- NiRbO2 in P-1, triclinic, Ni/Rb site exchange, charge: 0: ML-r2SCAN+U swap energy ΔE_swap for two nearby atoms 3.5 eV
- PdIn in contact with AlN(0001): ML-r2SCAN with HSE06 band edges (remark: this method failed a lab check) E_c − E_F at the interface 2.6 eV